Estimated by a model fitted to DFT

We ran ML-predicted HSE06 on Ti on Hf's site next to interstitial Ni in monoclinic HfO2 (remark: shallow levels aren't counted) and found that its -1/-2 level, VBM-referenced is 5.18 eV.